Estimated by a model fitted to DFT

{"formula": "chrome carbide (001) (Pnma) on top of lithium bromide (100) (Fm-3m)", "xc": "ML-estimated r²SCAN+rVV10", "remark": "this method failed a lab check: work of separation", "work of separation per unit area [J/m2]": 0.6}
{"formula": "niobium gallium carbide (0001) (P63/mmc) on top of calcium hydride iodide (001) (P4/nmm)", "xc": "ML-estimated r²SCAN+rVV10", "remark": "this method failed a lab check: work of separation", "work of separation per unit area [J/m2]": 0.4}
{"formula": "zirconia (111) (Fm-3m) on top of SiC2N4 (111) (Pn-3m)", "xc": "ML-estimated r²SCAN+rVV10", "work of separation per unit area [J/m2]": 1.3}
{"formula": "vanadium nitride (100) (Fm-3m) on top of lead (100) (Fm-3m)", "xc": "ML-estimated r²SCAN+rVV10", "work of separation per unit area [J/m2]": 0.8}
{"formula": "R-3m Bi(0001) on P-3m1 Mg3Sb2(0001)", "xc": "ML-estimated r²SCAN+rVV10", "remark": "this method failed a lab check: work of separation", "work of separation per unit area [J/m2]": 0.6}
{"formula": "trinickel phosphide (100) (I-4) on top of InGaAs2 (100) (P-4m2) [zincblende (110)]", "xc": "ML-estimated r²SCAN+rVV10", "remark": "this method failed a lab check: work of separation", "work of separation per unit area [J/m2]": 1.8}
{"formula": "Fm-3m ZrB12(110) on P-6m2 ZrTe(10-10)", "xc": "ML-estimated r²SCAN+rVV10", "work of separation per unit area [J/m2]": 1.3}
{"formula": "dysprosium oxide (110) (Ia-3) on top of holmium oxide (110) (Ia-3)", "xc": "ML-estimated r²SCAN+rVV10", "work of separation per unit area [J/m2]": 2.8}
{"formula": "neodymium scandate (001) (Pnma) on top of cadmium sulfide (110) (F-43m)", "xc": "ML-estimated r²SCAN+rVV10", "work of separation per unit area [J/m2]": 1.2}
{"formula": "dysprosium (0001) (P63/mmc) on top of platinum manganese (101) (P4/mmm)", "xc": "ML-estimated r²SCAN+rVV10", "work of separation per unit area [J/m2]": 3.3}
{"formula": "Sr(001) on RuSi(110) (caesium chloride structure)", "xc": "ML-estimated r²SCAN+rVV10", "remark": "this method has passed no lab check, and failed one on pairs that react", "interface separation energy [J/m2]": 1.8}
{"formula": "molybdenum dioxide (100) (P21/c) on top of titanium disilicide (010) (Fddd)", "xc": "ML-estimated r²SCAN+rVV10", "work of separation per unit area [J/m2]": 1.8}
{"formula": "titanium disilicide (010) (Cmcm) on top of niobium disilicide (10-10) (P6222)", "xc": "ML-estimated r²SCAN+rVV10", "work of separation per unit area [J/m2]": 3.3}
{"formula": "Cmcm TaB(001) on C2/m Ni3Sn4(20-1)", "xc": "ML-estimated r²SCAN+rVV10", "work of separation per unit area [J/m2]": 3.3}
{"formula": "interface between lithium (110) and lanthanum phosphate (001) (monazite type)", "xc": "ML-estimated r²SCAN+rVV10", "remark": "this method failed a lab check: a work of adhesion's change between two substrates", "interface separation energy [J/m2]": 1.1}
{"formula": "hafnium (0001) (P63/mmc) on top of Ti3AlN (110) (Pm-3m)", "xc": "ML-estimated r²SCAN+rVV10", "work of separation per unit area [J/m2]": 3.8}
{"formula": "titanium aluminide (110) (P4/mmm) on top of actinium (100) (Fm-3m)", "xc": "ML-estimated r²SCAN+rVV10", "work of separation per unit area [J/m2]": 2}
{"formula": "Cu3Al (001) (Pmmn) on top of FeNi (101) (P4/mmm)", "xc": "ML-estimated r²SCAN+rVV10", "work of separation per unit area [J/m2]": 3.8}
{"formula": "SnF3 (111) (Fm-3m) on top of magnesium silicon arsenide (100) (I-42d)", "xc": "ML-estimated r²SCAN+rVV10", "work of separation per unit area [J/m2]": 1.2}
{"formula": "Zr5Si3 (10-10) (P63/mcm) on top of gadolinium scandate (001) (Pnma)", "xc": "ML-estimated r²SCAN+rVV10", "remark": "this method failed a lab check: work of separation", "work of separation per unit area [J/m2]": 2.6}
{"formula": "Fm-3m SnF3(100) on F-43m LiAlGe(110)", "xc": "ML-estimated r²SCAN+rVV10", "work of separation per unit area [J/m2]": 1.4}
{"formula": "ScNi2 (111) (Fd-3m) on top of BaPd (010) (Cmcm)", "xc": "ML-estimated r²SCAN+rVV10", "work of separation per unit area [J/m2]": 1.8}
{"formula": "niobium arsenide (101) (I41md) on top of LaMg2 (110) (Fd-3m)", "xc": "ML-estimated r²SCAN+rVV10", "work of separation per unit area [J/m2]": 2.6}
{"formula": "lithium antimonide (110) (Fm-3m) on top of lithium peroxide (10-12) (P63/mmc)", "xc": "ML-estimated r²SCAN+rVV10", "work of separation per unit area [J/m2]": 1.5}